compound, symmetry, system, functional, remark, result
Pm-3m ScPt3(111) on P21/c TaON(11-1), -, -, ML-r2SCAN+rVV10 with HSE06 band edges, this method failed a lab check, n-SBH 0.71 eV
rhombohedral NaAlO2, R-3m, -, ML-hybrid DFT (HSE06), -, electronic part of the relative permittivity (εel) 2.77
Zr3PdC, Cmmm, -, ML-DFT (r2SCAN), -, plasma energy 2.82 eV
monoclinic Mg3Mn6Fe2Bi2O15, P21/c, "manganese diffusing interstitially, ion charge: 2, path: the easiest", ML-r2SCAN on a learned potential's paths, -, diffusion energy barrier 1.20 eV